Learned estimates of DFT results for materials that may not exist (not first-principles results)

We ran ML-r2SCAN shifted to the HSE06 gap on Sn3Li6Ra3Te4O20 (P2) and found that its refractive index at 589 nm is 2.0.
When RbSrGa3SCl10 (R-3m) is calculated with ML-r2SCAN+rVV10 shifted to the HSE06 gap, the refractive index at 589 nm is 1.7.
When Cd4Cu8SeS3O24 (Cc) is calculated with ML-r2SCAN shifted to the HSE06 gap, the refractive index at 589 nm is 2.0.
We ran ML-r2SCAN+U shifted to the HSE06 gap on CoLaB5O10 (P21/c) and found that its refractive index at 589 nm is 1.8.
When InSr3P3 (Cmce) is calculated with ML-r2SCAN+rVV10 shifted to the HSE06 gap, the refractive index at 589 nm is 3.3.
When ZnSeF (C2) is calculated with ML-r2SCAN shifted to the HSE06 gap, the refractive index at 589 nm is 2.2.
When ZrLa2CaO6 (R-3) is calculated with ML-r2SCAN shifted to the HSE06 gap, the refractive index at 589 nm is 2.0.
We ran ML-r2SCAN+rVV10 shifted to the HSE06 gap on C18H15N3O4 (P-1) and found that its refractive index at 589 nm is 1.9.
We ran ML-r2SCAN shifted to the HSE06 gap on BaSrMg7F18 (I4mm) and found that its refractive index at 589 nm is 1.4.
We ran ML-r2SCAN+rVV10 shifted to the HSE06 gap on Zn6Se5 (C2/m) and found that its refractive index at 589 nm is 3.1.
We ran ML-r2SCAN+U shifted to the HSE06 gap on Tl4GeF7 (C2/m) and found that its refractive index at 589 nm is 2.0.
When Na3HTe (Pm-3m) is calculated with ML-r2SCAN shifted to the HSE06 gap, the refractive index at 589 nm is 2.2.
We ran ML-r2SCAN+rVV10 shifted to the HSE06 gap on PdBa2H4 (P21/m) and found that its refractive index at 589 nm is 2.9.
When barium bromate (Cm) is calculated with ML-r2SCAN shifted to the HSE06 gap, the refractive index at 589 nm is 1.8.
When Zn2Ca3O6 (Cmmm) is calculated with an ML model of an independent-particle absorption spectrum (r2SCAN, shifted to HSE06's gap), the refractive index at 589 nm is 2.1.
When Cs4GeS4 (P-421c) is calculated with ML-r2SCAN shifted to the HSE06 gap, the refractive index at 589 nm is 2.0.
We ran ML-r2SCAN shifted to the HSE06 gap on Ag6SrF12 (P1) and found that its refractive index at 589 nm is 1.4.
We ran ML-r2SCAN+rVV10 shifted to the HSE06 gap on BeSeO4·4H2O (Cmce) and found that its refractive index at 589 nm is 1.6.
When C10H16Ag4N2O10 (P-1) is calculated with ML-r2SCAN+rVV10 shifted to the HSE06 gap, the refractive index at 589 nm is 1.8.
When CrRaF5 (C2/c) is calculated with ML-r2SCAN+U shifted to the HSE06 gap, the refractive index at 589 nm is 1.5.
We ran ML-r2SCAN shifted to the HSE06 gap on TiNa2O3 (Cmcm) and found that its refractive index at 589 nm is 1.8.
When NiV2Si3O12 (C2/m) is calculated with ML-r2SCAN+U shifted to the HSE06 gap, the refractive index at 589 nm is 2.4.
We ran ML-r2SCAN+rVV10 shifted to the HSE06 gap on S7H5BrO2 (P21/c) and found that its refractive index at 589 nm is 2.1.
We ran ML-r2SCAN shifted to the HSE06 gap on Ga2Ge2O7 (Fd-3m) and found that its refractive index at 589 nm is 2.0.